Crystal, Symmetry, Functional, Surface energy per unit area [J/m2]
(1 1 2)-oriented MgAlVO₄ surface, No. 63, ML-r2SCAN+rVV10, 1.74
(2 1 3)-oriented Cu₃GeSe₄ surface, No. 121, ML-r²SCAN, 0.50